Surrogate-model predictions

{"formula": "monoclinic HfO2", "case": "hafnium replacing an oxygen atom next to a Li_Hf substitution", "xc": "ML-HSE06", "binding energy evaluated at the conduction band's bottom [eV]": 0.27}
{"formula": "GaAs", "sg": "F-43m", "case": "vanadium migration by the interstitial mechanism, zinc-blende, charge 0", "xc": "ML-estimated HSE06 hybrid DFT", "migration barrier [eV]": 1.14}
{"formula": "zinc-blende GaSb", "case": "nearest-neighbour configuration of a single Ga vacancy and C substituting for Sb", "xc": "ML-estimated HSE06", "remark": "shallow levels aren't counted", "transition level above valence band (0/-1) [eV]": 0.02}
{"formula": "zinc-blende AlAs", "case": "complex of K on the Al sublattice and an extra Ni atom between lattice sites at nearest-neighbour separation", "xc": "ML-HSE06", "binding energy for K_Al(0) + Ni_i(0) → K_Al–Ni_i(0) [eV]": 1.07}
{"formula": "4H-SiC", "sg": "P63mc", "case": "Bi substituting for C next to the S-on-Si substitution", "xc": "ML-HSE06", "binding energy (positive if they attract) (between neutral defects) [eV]": 1.86}
{"formula": "h-BN", "sg": "P63/mmc, #194", "case": "copper in an interstitial position next to vanadium in an interstitial position", "xc": "ML-predicted HSE06 hybrid DFT", "binding energy (isolated defects minus complex) for EF at midgap [eV]": 0.42}
{"formula": "α-Al2O3", "case": "B at an Al site paired with an extra, interstitial Cu atom", "xc": "ML-HSE06", "association energy for B_Al(-1) + Cu_i(+1) → B_Al–Cu_i(0) [eV]": 2.34}
{"formula": "SnO", "sg": "P4/nmm", "case": "N atom at an interstitial site, q = -3, tetragonal", "xc": "surrogate r2SCAN", "long-range migration barrier [eV]": 1.22}
{"formula": "bulk 2H-WSe2", "case": "Al in place of one W atom next to a Cl_Se substitution", "xc": "ML-predicted HSE06", "complex binding energy with E_F at the conduction band's bottom [eV]": 1.67}
{"formula": "bixbyite In2O3", "case": "Ga substituting for In paired with a Cl atom at an interstitial site", "xc": "ML-estimated HSE06", "binding energy (positive if they attract) (Ga_In(0) + Cl_i(+1) → Ga_In–Cl_i(+1)) [eV]": 0.38}
{"formula": "diamond cubic Si", "sg": "Fd-3m", "case": "interstitial C next to interstitial Cl", "xc": "estimated HSE06", "remark": "shallow levels aren't counted", "(0/-1) level measured from the valence band maximum [eV]": 0.99}
{"formula": "rutile TiO2", "sg": "P42/mnm", "case": "nearest-neighbor pair of interstitial Mn and substitutional F on the O sublattice", "xc": "ML-predicted HSE06", "energy gain upon F_O(+1) + Mn_i(+3) → F_O–Mn_i(+4) [eV]": -0.08}